Properties predicted by machine learning

ML-r2SCAN predicts that the copper indium fluoride CuIn₂F₈ (space group C2/m, No. 12) has an estimated least direct gap slope with log volume of 1.02 eV.
ML-r²SCAN+rVV10 gives K₃NaMg₂Si₂O₈ (space group C2/c, No. 15) a distance to the next valence band of 0.003 eV.
ML-r2SCAN predicts that Ce₃Pt₄ intermetallic (space group R3̄, No. 148) has a log moment slope with log volume of 1.11.
ML-r²SCAN+U and HSE06 gives MnGe(PO₄)₃ (space group I4̄2m, No. 121) a largest clamped film e31f of 0.43 C/m².
ML-r²SCAN+rVV10 shifted to the HSE06 gap predicts that SeOZn₂ (space group Pca2₁, No. 29) has an estimated onset above band gap of 0.093 eV.
ML-r2SCAN predicts that Hf₂InNiSbPt (space group Pmc2₁, No. 26) has a widest phonon gap of 4 cm-1.
ML-r²SCAN+rVV10 shifted to the HSE06 gap predicts that CaY₂AlO₅Cl (space group P4/nmm, No. 129) has a birefringence at long wavelengths of 0.0173.
ML-r2SCAN predicts that the titanium aluminum phosphide Ti₃AlP₂ (space group P3̄m1, No. 164) has an interband ε2 (1.25 eV) of 29.2.
ML-r2SCAN predicts that Ca₃Zn₂₄Bi intermetallic (space group P4/nbm, No. 125) has an interband ε2 (5 eV) of 3.56.
ML-r2SCAN predicts that LaCoMnGa2 (space group P4/nmm) has a largest spin moment within a sphere of 3.68 μB.
ML-r2SCAN predicts that Bi₃Pt₁₂Sn intermetallic (space group P4/mmm, No. 123) has an interband ε2 (1.5 eV) of 27.4.
ML-r2SCAN gives GePaF₆ (space group Fm3̄m, No. 225) an estimated least direct gap of 1.28 eV.
ML-r2SCAN predicts that Y₂Pd₃Cu₄ intermetallic (space group C2/m, No. 12) has an absorption of a small sphere in water (400 to 700 nm) of 17.3 μm²/μm³.
ML-r2SCAN gives NiCo2S4 (space group Fd-3m) a universal anisotropy index of 0.046.
ML-r2SCAN predicts that La₆Co₁₄P₁₂IrRu₃ (space group P4̄m2, No. 115) has a log moment slope with log volume of 2.94.
ML-r2SCAN predicts that Mg₆Ba₂Ag intermetallic (space group Immm, No. 71) has a resistivity times mean free path along worst axis of 29.6 ×10⁻¹⁶ Ω m².
ML-r2SCAN predicts that PbCu₂GeS₄ (space group I222, No. 23) has an estimated least direct gap slope with log volume of 2.34 eV.
ML-r2SCAN predicts that the silver niobium oxide AgNbO₃ (space group Pnma, No. 62) has a r2SCAN gap without the coupling of 1.74 eV.
ML-r2SCAN gives Ba2YAl3Sn4 (space group P-4m2) an absorption of a small sphere in water (700 to 1350 nm) of 5.64 μm²/μm³.
ML-r2SCAN predicts that YIn₂CuBiAu₆ (space group P2₁/m, No. 11) has a largest spin moment within a sphere of 0.34 μB.
ML-r2SCAN gives Sc₄Ru₂PdZn intermetallic (space group R3̄m, No. 166) an interband ε2 (5 eV) of 10.5.
ML-r²SCAN+rVV10 and r²SCAN gives Na₆SbP (space group P6̄m2, No. 187) a strongest infrared line's intensity of 527 km/mol.
ML-r²SCAN shifted to the HSE06 gap + SOC predicts that Pb₈La₆OF₃₂ (space group R3̄, No. 148) has an onset of direct absorption at 10 per μm of 5.54 eV.
ML-r2SCAN predicts that the barium yttrium copper oxide BaYCuO₃ (space group P1, No. 1) has a hole density of states mass of 10.9 m_e.